Surrogate-model predictions

surrogate r²SCAN+rVV10 run on YZn (110) with a molybdenum (110) overlayer finished: ideal work of separation = 3.49 J m-2
surrogate r²SCAN+rVV10 run on RbSmS2 (0001) with a Ge2As2Te5 (0001) overlayer finished: ideal work of separation = 0.29 J m-2
surrogate r²SCAN+rVV10 run on Ti5Si4 (101) with a TaNi2 (001) overlayer finished: ideal work of separation = 4.33 J m-2
surrogate r²SCAN+rVV10 run on Fm-3m Pt(110) on Pmmn RuB2(100) finished: ideal work of separation = 4.64 J m-2
surrogate r²SCAN+rVV10 run on neodymium monosulfide (100) with a SrMg (110) overlayer finished: ideal work of separation = 0.82 J m-2
surrogate r²SCAN+rVV10 run on bismuth oxyselenide (112) with a praseodymium dihydride (110) overlayer (remark: this method failed a lab check: work of separation) finished: ideal work of separation = 1.72 J m-2
surrogate r²SCAN+rVV10 run on R-3c Ni3C(01-12) on Fd-3m C(111) (remark: this method failed a lab check: work of separation) finished: ideal work of separation = 4.98 J m-2
surrogate r²SCAN+rVV10 run on BaCu2S2 (100) with an Ir2Si (001) overlayer (remark: this method failed a lab check: work of separation) finished: ideal work of separation = 2.32 J m-2
surrogate r²SCAN+rVV10 run on cobalt aluminate (111) with a monoclinic molybdenum dioxide (010) overlayer (remark: this method failed a lab check: work of separation) finished: ideal work of separation = 2.08 J m-2
surrogate r²SCAN+rVV10 run on AgMg (110)/antifluorite-structured sodium oxide (110) (remark: this method failed a lab check: a work of adhesion's change between two substrates) finished: ideal work of separation = 1.14 J m-2
surrogate r²SCAN+rVV10 run on Ta4AlC3 (0001) with an YPt2 (110) overlayer finished: ideal work of separation = 4.18 J m-2
surrogate r²SCAN+rVV10 run on Cmcm ScSi(001) on Pnma Sr2Sn(100) (remark: this method failed a lab check: work of separation) finished: ideal work of separation = 1.16 J m-2
surrogate r²SCAN+rVV10 run on hafnium (10-11) with a PdHg (110) overlayer finished: ideal work of separation = 3.23 J m-2
surrogate r²SCAN+rVV10 run on titanium nitride (001)/zircon-structured scandium phosphate (100) (remark: this method failed a lab check: a work of adhesion's change between two substrates) finished: ideal work of separation = 0.8 J m-2
surrogate r²SCAN+rVV10 run on Fm-3m ZrN(100) on I4/mmm MoSi2(110) finished: ideal work of separation = 2.41 J m-2
surrogate r²SCAN+rVV10 run on sodium magnesium fluoride (001) with an aluminum phosphide (110) overlayer finished: ideal work of separation = 1.32 J m-2